{"compound": "Rb2SeS", "space_group": "#63", "system": "V_Rb center", "method": "ML-r²SCAN with HSE06 band edges", "remark": "further charges may be stable", "transition level ε(0/-) measured from the VBM [eV]": 0.96}
{"compound": "AcCl3", "space_group": "P63/m", "system": "Sr on Ac's site", "method": "ML-HSE06", "remark": "further charges may be stable", "transition level ε(0/-) measured from the VBM [eV]": 0.85}
{"compound": "Al4GeSe7", "space_group": "#7", "system": "Al_Ge center", "method": "ML-HSE06", "remark": "further charges may be stable", "transition level ε(0/-) measured from the VBM [eV]": 2.25}
{"compound": "InTe2", "space_group": "P21/c", "system": "Sb on Te's site", "method": "ML-r²SCAN+rVV10 with HSE06 band edges", "remark": "further charges may be stable", "transition level ε(0/-) measured from the VBM [eV]": 0.13}
{"compound": "orthorhombic MgLi₂Br₄", "space_group": "Cmmm, #65", "system": "substitutional rubidium impurity at the lithium site", "method": "ML-r²SCAN with HSE06 band edges", "remark": "further charges may be stable", "transition level ε(0/-) measured from the VBM [eV]": 5.86}
{"compound": "Ga2ZnSiSb4", "space_group": "#121", "system": "Se_Sb center", "method": "ML-DD-RSH-CAM", "remark": "further charges may be stable", "transition level ε(0/-) measured from the VBM [eV]": 0.92}
{"compound": "antifluorite dilithium oxide", "system": "Fe_Li center", "method": "ML-DD-RSH-CAM", "remark": "further charges may be stable", "transition level ε(0/-) measured from the VBM [eV]": 8.63}
{"compound": "RbF2", "space_group": "#139", "system": "V_F center", "method": "ML-DD-RSH-CAM", "remark": "further charges may be stable", "transition level ε(0/-) measured from the VBM [eV]": 6.41}
{"compound": "Ag2P3", "space_group": "#12", "system": "S_P center", "method": "ML-r²SCAN with HSE06 band edges", "remark": "further charges may be stable", "transition level ε(0/-) measured from the VBM [eV]": 0.95}
{"compound": "indium antimonate (InSbO4)", "space_group": "#13", "system": "V_O center", "method": "ML-HSE06", "remark": "further charges may be stable", "transition level ε(0/-) measured from the VBM [eV]": 3.30}
{"compound": "NaCu3S2", "space_group": "P-3m1", "system": "Mn on Cu's site", "method": "ML-HSE06", "remark": "further charges may be stable", "transition level ε(0/-) measured from the VBM [eV]": 2.16}
{"compound": "W7In8Se15S7", "space_group": "#146", "system": "O_Se center", "method": "ML-HSE06", "remark": "further charges may be stable", "transition level ε(0/-) measured from the VBM [eV]": 1.38}
{"compound": "Sb2AsS2", "space_group": "C2/m", "system": "P on S's site", "method": "ML-HSE06", "remark": "further charges may be stable", "transition level ε(0/-) measured from the VBM [eV]": 0.00}
{"compound": "silicon(IV) oxide (SiO2)", "space_group": "#154", "system": "Al_Si center", "method": "ML-r²SCAN with HSE06 band edges", "remark": "further charges may be stable", "transition level ε(0/-) measured from the VBM [eV]": 2.35}
{"compound": "LaCuOSe", "space_group": "P4/nmm", "system": "F on Se's site", "method": "ML-r²SCAN with HSE06 band edges", "remark": "further charges may be stable", "transition level ε(0/-) measured from the VBM [eV]": 1.16}
{"compound": "gallium sesquiselenide (Ga2Se3)", "space_group": "#9", "system": "I_Se center", "method": "ML-HSE06", "remark": "further charges may be stable", "transition level ε(0/-) measured from the VBM [eV]": 1.83}
{"compound": "magnesium germanium diphosphide (MgGeP2)", "space_group": "#122", "system": "P_Mg center", "method": "ML-DD-RSH-CAM", "remark": "further charges may be stable", "transition level ε(0/-) measured from the VBM [eV]": 1.60}
{"compound": "Ca4Mg3MnAs4", "space_group": "P21/c", "system": "Sn on As's site", "method": "ML-r²SCAN with HSE06 band edges", "remark": "further charges may be stable", "transition level ε(0/-) measured from the VBM [eV]": 0.40}
{"compound": "ScBiSe3", "space_group": "#160", "system": "Se_Sc center", "method": "ML-DD-RSH-CAM", "remark": "further charges may be stable", "transition level ε(0/-) measured from the VBM [eV]": 0.44}
{"compound": "Pb3GeO8", "space_group": "#121", "system": "Tl_Pb center", "method": "ML-DD-RSH-CAM", "remark": "further charges may be stable", "transition level ε(0/-) measured from the VBM [eV]": 1.17}
{"compound": "wadeite (ZrK2Si3O9)", "system": "Ni_Si center", "method": "ML-r²SCAN with HSE06 band edges", "remark": "further charges may be stable", "transition level ε(0/-) measured from the VBM [eV]": 2.29}
{"compound": "BeB2O4", "space_group": "#227", "system": "Be_B center", "method": "ML-r²SCAN with HSE06 band edges", "remark": "further charges may be stable", "transition level ε(0/-) measured from the VBM [eV]": 1.76}
{"compound": "LaZn3As3", "space_group": "R-3", "system": "Zr on La's site", "method": "ML-HSE06", "remark": "further charges may be stable", "transition level ε(0/-) measured from the VBM [eV]": 0.96}
{"compound": "Sn3GeS4", "space_group": "#6", "system": "As_S center", "method": "ML-r²SCAN+rVV10 with HSE06 band edges", "remark": "further charges may be stable", "transition level ε(0/-) measured from the VBM [eV]": 0.03}
{"compound": "GaCd2AgO4", "space_group": "#31", "system": "Ag_Cd center", "method": "ML-r²SCAN with HSE06 band edges", "remark": "further charges may be stable", "transition level ε(0/-) measured from the VBM [eV]": 1.03}
{"compound": "germanium(IV) oxide (GeO2)", "space_group": "#136", "system": "N_O center", "method": "ML-r²SCAN with HSE06 band edges", "remark": "further charges may be stable", "transition level ε(0/-) measured from the VBM [eV]": 2.32}
{"compound": "B4As3P", "space_group": "#26", "system": "Se_As center", "method": "ML-r²SCAN with HSE06 band edges", "remark": "further charges may be stable", "transition level ε(0/-) measured from the VBM [eV]": 1.81}
{"compound": "trizirconium tetranitride (Zr3N4)", "space_group": "#62", "system": "Cr_Zr center", "method": "ML-HSE06", "remark": "further charges may be stable", "transition level ε(0/-) measured from the VBM [eV]": 0.81}
{"compound": "Mg2Al4Si5O18", "space_group": "Cccm", "system": "Li on Mg's site", "method": "ML-HSE06", "remark": "further charges may be stable", "transition level ε(0/-) measured from the VBM [eV]": 0.85}
{"compound": "BaMg3TiN4", "space_group": "Cm", "system": "Sc on Mg's site", "method": "ML-HSE06", "remark": "further charges may be stable", "transition level ε(0/-) measured from the VBM [eV]": 3.32}
{"compound": "Cs2SeS3", "space_group": "#6", "system": "S_Cs center", "method": "ML-HSE06", "remark": "further charges may be stable", "transition level ε(0/-) measured from the VBM [eV]": 1.11}
{"compound": "silicon(IV) sulfide (SiS2)", "space_group": "#122", "system": "Cr_Si center", "method": "ML-HSE06", "remark": "further charges may be stable", "transition level ε(0/-) measured from the VBM [eV]": 1.80}